crystal  symmetry  method  Frohlich constant for electrons
SrAgInSe3  P2_1/m  ML-r²SCAN+rVV10 and r²SCAN  0.8
ordered Li0.5Na1.5O  Ibam  ML-DFT (r2SCAN)  2.3
W2MoTe4Se2  P3m1  ML-r²SCAN+rVV10 and r²SCAN  0.06
lead(IV) sulfide (PbS2)  Fd-3m  ML-DFT (r2SCAN)  0.7
Pb2BeSi2O7  P42/mnm  ML-DFT (r2SCAN)  2.9
CaB2As2O7  R32  ML-DFT (r2SCAN)  4
CaY6Si3B6O24F2  P3m1  ML-DFT (r2SCAN)  3.0
lithium erbium tetraphosphate (LiErP4O12)  C2/c  ML-DFT (r2SCAN)  2.4
Na2AlInSe2S2  P-1  ML-r²SCAN+rVV10 and r²SCAN  1.5
Cu2CdSrTe3Se  Cm  ML-r²SCAN+rVV10 and r²SCAN  0.8
Sn2Pr2Te5  P-3m1  ML-r²SCAN+rVV10 and r²SCAN  0.9
aluminum antimonide (AlSb)  -  ML-DFT (r2SCAN)  0.12
barium pyrophosphate (Ba2P2O7)  P-1  ML-DFT (r2SCAN)  3.6
LaHfNbO6  P-31c  ML-DFT (r2SCAN)  6
PbIn2S4  Cccm  ML-DFT (r2SCAN)  2.5
Cd2SnSiP4  I-4  ML-DFT (r2SCAN)  0.16
Ag2Bi2(SeO3)3F2  Cm  ML-DFT (r2SCAN)  3.7
CaSnGeO5  C2/c  ML-DFT (r2SCAN)  2.2
scandium oxyiodide (ScOI)  P4/nmm  ML-r²SCAN+rVV10 and r²SCAN  4
SrNd2Ti3O10  Cmcm  ML-DFT (r2SCAN)  2.7
Ca2ZrNbO6  P4122  ML-DFT (r2SCAN)  2.6
Na2Bi2B2TeO10  P21  ML-DFT (r2SCAN)  3.3
CuBAl4N4  P-43m  ML-DFT (r2SCAN)  0.7
BeAl2Se4  I-42m  ML-DFT (r2SCAN)  0.5